Neural-network predictions for real and hypothetical materials (not calculations)

rhombohedral CoFe₃Ga₂(202̄5) (space group R3̄m) by ML-r2SCAN => workfunction 4.3 eV
monoclinic K₂NaO₃Tl(001) (space group P2₁/c), from the bulk band edges by ML-r2SCAN => ionization potential (IP) 4.1 eV
ZrTe homobilayer by ML-r2SCAN+rVV10 (remark: this method failed a lab check) => ideal work of separation 0.49 J/m^2
non-crystalline Al₀.₄₇Ba₀.₃₅Hf₀.₁₁La₀.₀₇O₁.₃₈ by ML-r2SCAN+rVV10 (remark: a learned potential made the glass) => density 4.9 g/cm3
OsP₂(101) [Pnnm]/SrTiO₃(100) [Pm3̄m] junction by ML-r2SCAN+rVV10 with HSE06 band edges => E_v(OsP₂) - E_v(SrTiO₃) 2.4 eV
tetragonal AsNbO₅ (space group P4/n), interstitial H atom, at the chemical potential limit most favorable to the defect by ML-r2SCAN with HSE06 band edges (remark: further charges may be stable) => midgap formation energy -0.1 eV
amorphous Si75Hf25 oxynitride with 30% N by ML-r2SCAN+rVV10 (remark: a learned potential made the glass) => per-atom formation energy -2.5 eV atom⁻¹
Ti4Mn3Au (space group P4/mmm), Mn and Au on each other's sites, charge: 0 by ML-r2SCAN => formation energy of a pair of neighbouring anti-site defects 0.0 eV
Nb2Mn3Pd (space group P63/mmc) by ML-r2SCAN => Drude plasma frequency 1.7 eV
rhombohedral AsBi₃Te₆ (space group R3m) by ML-HSE06+SOC => effective mass of electrons 0.19 m_0
NbAl15C8 (space group P3m1) by ML-r2SCAN => ρ(300 K) 30 μΩ·cm
non-crystalline GeTiOxNy (Ge:Ti = 91:9, O:N = 88:12) by ML-r2SCAN (remark: a learned potential made the glass) => predicted bandgap with tail states 2.9 eV
orthorhombic CaO₆Pd₂Se (space group Cmmm) by ML-r2SCAN+U (remark: without LO-TO splitting) => highest phonon wavenumber at q = 0 (without LO–TO splitting) 717 cm-1
HfSe₂(0001) [P3̄m1]/HfZrO₄(001) [P2₁] [ferroelectric hafnia (100)] junction by ML-r2SCAN+rVV10 with HSE06 band edges => E_v(HfSe₂) - E_v(HfZrO₄) 2.6 eV
MoTe₂ monolayer/AlVO₄ interface by ML-r2SCAN with hybrid band edges (remark: a learned potential made the glass; this method failed a lab check) => ΔE_c (AlVO₄ minus MoTe₂) 0.1 eV
BaSb₂O₆(112̄0) [P3̄1m] grown on WSe₂(0001) [P6₃/mmc] by ML-r2SCAN+rVV10 (remark: this method failed a lab check) => work of separation W_sep 0.3 J/m^2
orthorhombic Bi₂GeSe₅ (space group Cmc2₁) by ML-r2SCAN and r2SCAN+rVV10 => electronic part of the relative permittivity (ε_el) 11
Pd(100)–ZrS₃ monolayer interface by ML-r2SCAN+rVV10 => unrelaxed work of separation W_sep 2.3 J/m^2
Sr2PbO4 (space group R-3) by ML-r2SCAN => ΔH_f -2.2 eV atom⁻¹
triclinic C₁₄H₁₀F₆O₂ (space group P1̄) by ML-r2SCAN+rVV10 => hole effective mass m_h* 8 m_0
TiSi(110) [Pnma] deposited on InGaN₂(010) [Pmc2₁] [wurtzite (10-10)] by ML-r2SCAN+rVV10 with HSE06 band edges (remark: this method failed a lab check) => n-type SBH -0.1 eV
cubic Fe₆GaO₈ (space group Fm3̄m) by ML-r2SCAN => predicted band-gap energy 0.0 eV
Tl2SiTe (space group P-3m1) by ML-r2SCAN+rVV10 => modulus of elasticity in shear 11 GPa
monoclinic Cr₂LuNa₃O₆ (space group C2/m) by ML-r2SCAN+U => hole effective mass m_h* 8 m_0